About these data: all values are estimated by a machine-learned model of the named method and are neither calculated nor measured. Some random noise has been added.

In the surrogate HSE06 description of a complex of Cr at an interstitial site and Co on the Ge sublattice at nearest-neighbour separation in SiGe, ordered as zinc blende (the real alloy is random), the complex binding energy (sum of the two neutral formation energies minus that of the neutral pair) is 2.0 eV.
The table lists the surrogate HSE06 interstitial binding energy (relative to the existing neutral cluster and a distant neutral interstitial, positive if bound) for the BiV complex in silicon after capturing a single Cl interstitial as 3.6 eV.
Our surrogate HSE06 estimate of the interstitial-to-cluster binding energy for the complex formed when interstitial Mn joins a single In2V defect in Si (Fd-3m) (remark: all defects neutral) is about 2.0 eV.
Surrogate HSE06 predicts the binding energy (drop in energy from two distant neutral defects to one neutral pair) for Zn at an interstitial site adjacent to an interstitial F atom in silicon to be about 0.4 eV.
For a system consisting of the Ru_i defect trapped by a vacant site bordered by one Ga in substitutional positions in Si, the surrogate HSE06 interstitial trapping energy (energy before capture minus energy after, neutral charge states throughout) is about 3.9 eV.
Method: surrogate HSE06; property: total association energy (energy released when the vacancy and all dopants come together, all species neutral); structure: a monovacancy with one N and two C substituted in its first shell in silicon; value: about 3.43 eV.
We consider an interstitial Ta atom and an extra Al atom between lattice sites in adjacent positions in the germanium lattice, for which the surrogate HSE06 defect-pair binding energy (all species neutral, positive for attraction) is 1.71 eV.
For a system consisting of the nearest-neighbour pair of substitutional Be and Zn at an interstitial site in germanium, the surrogate HSE06 pair binding energy (neutral charge states, negative if unbound) is 1.82 eV.
Surrogate HSE06 predicts the total binding energy (fully separated minus clustered, neutral charge states throughout) for the dopant-decorated vacancy As3SeV in germanium to be about 7.1 eV.
For the defect in Si (Fd-3m) made by adding a single Sc interstitial to a vacancy whose nearest neighbours include one Sb (remark: all defects neutral), the surrogate HSE06 incremental interstitial binding energy is 2.9 eV.
When one Mo atom in an interstitial position trapped by the Se4V complex in silicon is treated with surrogate HSE06, the neutral-interstitial binding energy is 0.33 eV.
What does surrogate HSE06 give for the incremental interstitial binding energy of an extra Hf atom between lattice sites added to a vacancy with three Al on neighbouring lattice sites in silicon (remark: all defects neutral)? 1.7 eV.
Surrogate HSE06 predicts the defect-pair binding energy for a complex of one N atom in place of a host Si atom and vanadium at an interstitial site at nearest-neighbour separation in Si (remark: all defects neutral) to be about 2.5 eV.
The surrogate HSE06 binding energy (drop in energy from two distant neutral defects to one neutral pair) for O at a site normally held by Si paired with Sc on the Si sublattice at nearest-neighbour distance in SiGe is 2.07 eV.
The short answer is that the surrogate HSE06 capture energy (drop in energy on adding one neutral interstitial to the neutral cluster) for one S atom in an interstitial position held at a dopant-vacancy complex of composition CV in silicon is 5.7 eV.
